Machine-learning estimates, not calculations

With estimated HSE, we obtain for interstitial vanadium diffusion in GaSb (gallium antimonide) (No. 216) (zinc-blende, q = +2) a migration barrier of 1.24 eV.